Estimated by a model fitted to DFT

ML-HSE06 run on zinc-blende GaP, complex of Br on the P site and a Be interstitial finished: fixed-charge binding energy for Br_P(+1) + Be_i(0) → Br_P–Be_i(+1) = 0.58 eV
ML-estimated HSE06 run on anatase TiO2, P-on-Ti substitution adjacent to one H atom in an interstitial position finished: energy lowering upon pairing, P_Ti(+1) + H_i(+1) → P_Ti–H_i(+2) = 0.23 eV
ML-HSE06 run on cubic diamond (C), interstitial K next to an O interstitial finished: binding energy (positive if they attract) (between neutral defects) = 0.98 eV
ML-predicted HSE06 run on α-GaN, vacancy of N next to interstitial Ni (remark: shallow levels aren't counted) finished: transition level below conduction band (+2/+1) = 2.03 eV
surrogate HSE06 run on ZnTe (F-43m), Y-on-Zn substitution paired with a single O atom replacing Te at nearest-neighbour distance finished: binding energy (attraction positive) for O_Te(0) + Y_Zn(-1) → O_Te–Y_Zn(-1) = 0.83 eV
surrogate HSE06 run on wurtzite ZnO (P63mc), vacancy on the O site beside Ag at a Zn site (remark: shallow levels aren't counted) finished: +2/+1 thermodynamic level (from VBM) = 0.17 eV
ML-estimated HSE06 run on β-Si3N4, Be at a Si site paired with a C atom occupying a N site finished: binding energy with the Fermi level at the conduction band's bottom = -1.99 eV
ML-predicted HSE06 run on GaSb-I, C in place of one Ga atom paired with interstitial H finished: neutral-state association energy = 2.22 eV
estimated HSE06 run on InGaZnO4 (P2/m), vacant gallium site beside a phosphorus atom occupying an oxygen site, an ordered alloy (remark: shallow levels aren't counted) finished: 0/-2 level, VBM-referenced = 2.84 eV
surrogate HSE06 run on α-Al2O3, N_O-Cr_i complex (remark: shallow levels aren't counted) finished: ε(+4/+3) referenced to the valence band edge = 0.27 eV
ML-HSE06 run on wurtzite AlN, W in place of one Al atom beside a B_Al substitution (remark: shallow levels aren't counted) finished: (+2/+1) level measured from the valence band maximum = 2.53 eV
ML-estimated HSE06 run on Si2N2O (Cmc21), Al at a site normally held by Si with one Be atom in place of a host Si atom as its nearest neighbour finished: equilibrium binding energy at the conduction band's bottom = -1.52 eV
estimated HSE06 run on monoclinic HfO2 (P21/c), complex of the La_Hf substitutional defect and P substituting for O at nearest-neighbour separation finished: charge-conserving binding energy for La_Hf(-1) + P_O(+3) → La_Hf–P_O(+2) = 1.3 eV
ML-estimated HSE06 run on h-BN, Ti on B's site next to interstitial C (remark: shallow levels aren't counted) finished: E(+1/0) − E_VBM = 2.2 eV
surrogate HSE06 run on monoclinic ZrO2, C on O's site next to In on Zr's site (remark: shallow levels aren't counted) finished: transition level above valence band (+3/+2) = 2.98 eV
ML-HSE06 run on rhombohedral LaAlO3, Cd substituting for Al next to a W atom occupying a La site finished: fixed-charge binding energy for Cd_Al(-1) + W_La(-1) → Cd_Al–W_La(-2) = 0.28 eV